Machine-learning estimates, not calculations

estimated r²SCAN+rVV10 predicts that monoclinic V2O5 (001) on cubic Cs2ZrCl6 (111) has an ideal work of separation of 0.2 J m-2.
estimated r²SCAN+rVV10 predicts that cubic NbO (100) on tetragonal V3B2 (100) has an ideal work of separation of 5.37 J m-2.